## PdGa5 contact on ZnO(000-1)
ML-r²SCAN results
interface energy: 0.5 J/m²

## CoGa3 contact on InAlP2(110)
ML-r²SCAN results
interface energy: 0.8 J/m²